Estimated by a model fitted to DFT

With ML-r2SCAN+rVV10, we obtain for NaBiO3(0001) on top of Ba3P2O8(0001) a work of separation of 0.93 J/m². Calculations on Fm-3m LiBr(100) on Fm-3m Cs2TeBr6(111) with ML-r2SCAN+rVV10 yield a work of separation of 0.2 J/m². Calculations on MnPt(110) on top of Mo(110) with ML-r2SCAN+rVV10 yield a work of separation of 4.37 J/m². Calculations on MgMoO4(110) on top of RbDyO2(10-11) with ML-r2SCAN+rVV10 yield a work of separation of 0.58 J/m². Calculations on Au(111) on top of Cs2P3(100) with ML-r2SCAN+rVV10 (remark: this method failed a lab check: work of separation) yield a work of separation of 0.79 J/m². Calculations on CoGa(110) on top of BaNb4O6(001) with ML-r2SCAN+rVV10 yield a work of separation of 1.68 J/m². With ML-r2SCAN+rVV10, we obtain for SrSn(001) on top of V3Ge(110) a work of separation of 2.19 J/m². Calculations on Pnma Sr2Sn(001) on I41/a BaWO4(001) with ML-r2SCAN+rVV10 yield a work of separation of 0.69 J/m². With ML-r2SCAN+rVV10, we obtain for P-3m1 HfTe2(0001) on Im-3m Nb(100) a work of separation of 1.79 J/m². Calculations on Y(0001) on TaN(001) (rock salt structure) with ML-r2SCAN+rVV10 (remark: this method has passed no lab check, and failed one on pairs that react) yield a work of separation of 2.73 J/m². With ML-r2SCAN+rVV10, we obtain for Cmcm CaTi2O4(021) on R-3m NaInS2(10-11) (remark: this method failed a lab check: work of separation) a work of separation of 2.11 J/m². With ML-r2SCAN+rVV10, we obtain for Fm-3m NaCl(100) on I-42m Cu2HgSiTe4(103) a work of separation of 0.25 J/m². Calculations on R-3m HgIn(10-14) on Fm-3m MgO(100) with ML-r2SCAN+rVV10 (remark: this method failed a lab check: work of separation) yield a work of separation of 0.43 J/m². With ML-r2SCAN+rVV10, we obtain for FeNi3(100) on top of NiGe(011) a work of separation of 3.26 J/m². Calculations on Pt3Si(11-1) on top of Pt(110) with ML-r2SCAN+rVV10 yield a work of separation of 3.83 J/m². Calculations on Ni2B(211) on top of RbDyO2(10-11) with ML-r2SCAN+rVV10 (remark: this method failed a lab check: work of separation) yield a work of separation of 0.75 J/m². Calculations on Fd-3m Ti2C(100) on P-6m2 NbN(10-10) with ML-r2SCAN+rVV10 yield a work of separation of 2.73 J/m². Calculations on TaN(11-20) (P-62m) on top of CoGa3(001) with ML-r2SCAN+rVV10 yield a work of separation of 2.37 J/m². With ML-r2SCAN+rVV10, we obtain for CoPt(001) on top of Sc2C(0001) a work of separation of 3.96 J/m². With ML-r2SCAN+rVV10, we obtain for Ti2AlN(0001) on top of 4H SiC(0001)A (remark: this method failed a lab check: work of separation) a work of separation of 5.45 J/m². Calculations on I4/mmm Y2BiO2(001) on Cmc21 HfGeTe4(010) with ML-r2SCAN+rVV10 (remark: this method failed a lab check: work of separation) yield a work of separation of 1.94 J/m². With ML-r2SCAN+rVV10, we obtain for Im-3m Mo(100) on I-43d Cu15Si4(100) a work of separation of 4.15 J/m². Calculations on TlCl(110) on top of NaRhO2(0001) with ML-r2SCAN+rVV10 yield a work of separation of 0.94 J/m². With ML-r2SCAN+rVV10, we obtain for P6/mmm BaAg5(10-10) on P63/mmc NiSb(0001) a work of separation of 2.21 J/m². With ML-r2SCAN+rVV10, we obtain for FeAl3Si2(001) on top of Cu2WS4(001) (remark: this method failed a lab check: work of separation) a work of separation of 0.72 J/m². Calculations on I4/mcm Zr2Ni(101) on I4/mcm Hf2Si(101) with ML-r2SCAN+rVV10 yield a work of separation of 4.12 J/m². Calculations on Ta2GaC(0001) on top of ZnSb(010) with ML-r2SCAN+rVV10 (remark: this method failed a lab check: work of separation) yield a work of separation of 2.68 J/m². Calculations on Co2FeAl(100) on top of Bi2O2Se(112) with ML-r2SCAN+rVV10 (remark: this method failed a lab check: work of separation) yield a work of separation of 1.85 J/m². Calculations on Pt(100) on top of AlInAs2(001) [zincblende (100)] with ML-r2SCAN+rVV10 (remark: this method failed a lab check: work of separation) yield a work of separation of 2.45 J/m². With ML-r2SCAN+rVV10, we obtain for TiGe2(111) on top of CuGaO2(01-12) (remark: this method failed a lab check: work of separation) a work of separation of 0.72 J/m². With ML-r2SCAN+rVV10, we obtain for LaMg3(100) on top of SnSb2Te4(0001) (remark: this method failed a lab check: work of separation) a work of separation of 1.92 J/m². With ML-r2SCAN+rVV10, we obtain for SrMg(111) on top of ErSb(100) a work of separation of 1.21 J/m².